Surrogate-model predictions

Task: estimate the ML-r2SCAN+rVV10 result for a Cmcm zirconium disilicide (021)/Fm-3m actinium(110) stack.
Answer: work of separation (WoS) 2.22 J/m²

Q: What does ML-r2SCAN+rVV10 give for an I41/amd tin(110)/Pnma lanthanum yttrium oxide (001) stack (remark: this method failed a lab check: work of separation)?
A: The work of separation (WoS) is 1.03 J/m².

Q: What does ML-r2SCAN+rVV10 give for R-3m GeSb2Te4(0001) on P63mc AlN(0001)A?
A: The work of separation (WoS) is 0.34 J/m².

Q: What does ML-r2SCAN+rVV10 give for a F-43m boron phosphide (111)A/R-3m yttrium oxyfluoride (0001) stack?
A: The work of separation (WoS) is 0.6 J/m².

Q: What does ML-r2SCAN+rVV10 give for an I41/amd molybdenum monoboride (001)/I4/mcm Ta2Ni(101) stack?
A: The work of separation (WoS) is 5.12 J/m².

Task: estimate the ML-r2SCAN+rVV10 result for Cmmm Ta5B6(010) on P42/nmc ZrO2(001) (remark: this method failed a lab check: work of separation).
Answer: work of separation (WoS) 1.72 J/m²

Q: What does ML-r2SCAN+rVV10 give for iridium(001) in contact with TiAl-terminated Ti3AlN(001) (remark: this method has passed no lab check, and failed one on pairs that react)?
A: The interfacial cleavage energy is 5.56 J/m².

Task: estimate the ML-r2SCAN+rVV10 result for an I41md niobium arsenide (103)/P63/mmc nickel antimonide (10-10) stack.
Answer: work of separation (WoS) 1.25 J/m²

Task: estimate the ML-r2SCAN+rVV10 result for a P212121 silver metasilicate (010)/Pm-3m strontium titanate (110) stack.
Answer: work of separation (WoS) 1.04 J/m²

Q: What does ML-r2SCAN+rVV10 give for a P42/mnm ruthenium dioxide (101)/Pnma gadolinium aluminate (110) stack (remark: this method failed a lab check: work of separation)?
A: The work of separation (WoS) is 2.1 J/m².

Q: What does ML-r2SCAN+rVV10 give for a P63/mmc yttrium fluorosulfide (10-10)/P4mm barium titanate (100) stack?
A: The work of separation (WoS) is 0.53 J/m².

Q: What does ML-r2SCAN+rVV10 give for a R-3m molybdenum diboride (10-14)/C2/c lutetium niobate (110) stack (remark: this method failed a lab check: work of separation)?
A: The work of separation (WoS) is 1.02 J/m².

Task: estimate the ML-r2SCAN+rVV10 result for a P42/mnm tantalum dioxide (100)/P21/c molybdenum dioxide (10-1) stack.
Answer: work of separation (WoS) 3.98 J/m²

Q: What does ML-r2SCAN+rVV10 give for Fm-3m Au(111) on P63/mmc Ti2AlN(0001)?
A: The work of separation (WoS) is 4.78 J/m².

Task: estimate the ML-r2SCAN+rVV10 result for a R-3m RbLuO2(0001)/P4/nmm tin monoxide (001) stack.
Answer: work of separation (WoS) 0.22 J/m²

Q: What does ML-r2SCAN+rVV10 give for a P-4m2 InGaP2(112) [zincblende (110)]/Fm-3m sodium bromide (110) stack?
A: The work of separation (WoS) is 0.64 J/m².

Q: What does ML-r2SCAN+rVV10 give for a Fm-3m niobium carbide (100)/Pm-3m TmTl(111) stack?
A: The work of separation (WoS) is 1.87 J/m².

Task: estimate the ML-r2SCAN+rVV10 result for P63/mmc Ru(0001) on Pnnm Bi2O2S(021) (remark: this method failed a lab check: work of separation).
Answer: work of separation (WoS) 1.58 J/m²

Q: What does ML-r2SCAN+rVV10 give for a Pm-3n Mo3Ga(100)/P4/nmm TaMoN(001) stack?
A: The work of separation (WoS) is 2.34 J/m².

Q: What does ML-r2SCAN+rVV10 give for a P6422 tantalum disilicide (10-11)/Pnma titanium monosilicide (110) stack?
A: The work of separation (WoS) is 3.32 J/m².

Q: What does ML-r2SCAN+rVV10 give for a R-3m bismuth(0001)/P21/m hafnium tritelluride (001) stack?
A: The work of separation (WoS) is 0.43 J/m².

Q: What does ML-r2SCAN+rVV10 give for a Pnma strontium hafnate (010)/Pnma antimony selenide (100) stack?
A: The work of separation (WoS) is 0.5 J/m².

Task: estimate the ML-r2SCAN+rVV10 result for I-42d CuAlS2(110) on Ia-3 Lu2O3(110).
Answer: work of separation (WoS) 1.82 J/m²

Q: What does ML-r2SCAN+rVV10 give for F-43m GaP(111)B on P-3m1 CaI2(0001)?
A: The work of separation (WoS) is 0.2 J/m².

Task: estimate the ML-r2SCAN+rVV10 result for an Im-3m tantalum(100)/F-43m LiAlSi(110) stack (remark: this method failed a lab check: work of separation).
Answer: work of separation (WoS) 3.22 J/m²

Q: What does ML-r2SCAN+rVV10 give for Im-3m Fe(100) on P6/mmm TaB2(0001)?
A: The work of separation (WoS) is 5.02 J/m².

Task: estimate the ML-r2SCAN+rVV10 result for a Pm-3m FeCo(110)/I-42d zinc tin arsenide (110) stack (remark: this method failed a lab check: work of separation).
Answer: work of separation (WoS) 2.5 J/m²

Task: estimate the ML-r2SCAN+rVV10 result for AgMg(110) in contact with Sn-terminated titanium tin carbide (0001) (remark: this method has passed no lab check, and failed one on pairs that react).
Answer: interfacial cleavage energy 1.77 J/m²

Q: What does ML-r2SCAN+rVV10 give for an I4/mmm molybdenum disilicide (110)/I-42m copper cadmium tin sulfide (001) stack (remark: this method failed a lab check: work of separation)?
A: The work of separation (WoS) is 1.28 J/m².

Task: estimate the ML-r2SCAN+rVV10 result for an I4/mmm barium orthoplumbate (112)/Fm-3m strontium oxide (100) stack.
Answer: work of separation (WoS) 0.66 J/m²

Q: What does ML-r2SCAN+rVV10 give for lead(111) in contact with molybdenum monoboride (110) (remark: this method has passed no lab check, and failed one on pairs that react)?
A: The interfacial cleavage energy is 1.7 J/m².

Q: What does ML-r2SCAN+rVV10 give for a P63/mmc ruthenium(10-11)/R-3m ScAlCO(10-11) stack (remark: this method failed a lab check: work of separation)?
A: The work of separation (WoS) is 2.78 J/m².